Estimated by a model fitted to DFT

* 3C-silicon carbide, hydrogen–iron complex (H_{i}–Fe_{Si}): estimated HSE binding energy E_b (Fe_{Si} (q = 0) + H_{i} (q = -1) ⇌ (Fe_{Si}–H_{i}) (q = -1), energy cost of separating the pair) 0.69 eV